Machine-learning estimates, not calculations

{"formula": "P63mc CuI(10-10) on R3m InSe(0001)", "xc": "estimated r²SCAN+rVV10", "work of separation [J/m²]": 0.17}
{"formula": "NbO (110) with a Pt (001) overlayer", "xc": "estimated r²SCAN+rVV10", "remark": "this method has passed no lab check, and failed one on pairs that react", "work of separation [J/m²]": 3.91}
{"formula": "R-3m Cs2O (0001) covered by Immm RbO (011)", "xc": "estimated r²SCAN+rVV10", "work of separation [J/m²]": 0.14}
{"formula": "I4/mmm Dy2O2Te (101) covered by P63/mmc Pt2Si3 (0001)", "xc": "estimated r²SCAN+rVV10", "remark": "this method failed a lab check: work of separation", "work of separation [J/m²]": 1.72}